Neural-network predictions for known or invented materials (not simulated directly):

When AgScY2N (space group P4/mmm) is calculated with ML-r²SCAN, the unscreened plasma frequency is 2.96 eV. We ran ML-r²SCAN on O2MgAu4Ge3 (space group P-4m2) and found that its unscreened plasma frequency is 4.42 eV. We ran ML-r²SCAN on WNb4Ta4 (space group I4/mmm) and found that its unscreened plasma frequency is 6.75 eV. We ran ML-r²SCAN on Ba8Y3Pt4O18 (space group Pm-3m) and found that its unscreened plasma frequency is 1.04 eV. When SrAgGa (space group P-6m2) is calculated with ML-r²SCAN, the unscreened plasma frequency is 5.18 eV. When Cu2AgPtSr8 (space group R-3m) is calculated with ML-r²SCAN, the unscreened plasma frequency is 2.44 eV. We ran ML-r²SCAN on Co3Fe2Ga3Ge2 (space group Immm) and found that its unscreened plasma frequency is 2.89 eV. When La2Pt3ZnGe4 (space group P-4m2) is calculated with ML-r2SCAN, from the Fermi surface, the directionally averaged Drude plasma energy is 4.54 eV. When SnAg2Li (space group Fm-3m) is calculated with ML-r²SCAN, the unscreened plasma frequency is 7.13 eV. We ran ML-r2SCAN+rVV10 on BiNi2TaSb2 (space group P-6) and found that its unscreened plasma frequency is 2.85 eV. We ran ML-r²SCAN on SnCoTe (space group Pmn2_1) and found that its unscreened plasma frequency is 2.79 eV. We ran ML-r²SCAN on ScHf2Ti3 (space group P-62m) and found that its unscreened plasma frequency is 2.62 eV.